Estimates, from a fitted model

# ML-estimated bandgap [electronvolts]; ML-estimated Debye temperature [K]
Pr₂Te₂CBr₆ 2.16 140
ZnW₀.₄₆Mo₀.₅₄O₄ [P2/c, monoclinic] 3.20 380
Ba₀.₆₆Sr₀.₃₄Ga₂Te₄ 1.21 170
Ca₃Si₀.₆Ge₀.₄O 0.82 450
LiCdInSe3 2.42 200
CdC₂N₄H₈S₂F₂ 4.35 240
Ba3B1.85Al0.15S6 3.19 230
CePd₂P₁₀ 0.37 400